Properties predicted by machine learning for materials that may not exist (not first-principles results)

When In5 Sc6 Ti1 (space group Cmmm) is calculated with ML-r²SCAN, the estimated electronic band gap is 0.00 eV.
When Mg8 Sm1 Ti6 Zr2 (space group C222) is calculated with ML-r²SCAN (remark: 4f levels left out), the estimated electronic band gap is 0.00 eV.
We ran ML-r²SCAN on C18H13NO (space group C2/c) and found that its estimated electronic band gap is 2.73 eV.
We ran ML-r²SCAN+rVV10 on Cl7 H21 N14 O9 Se7 Ti1 (space group Pnma) and found that its estimated electronic band gap is 2.90 eV.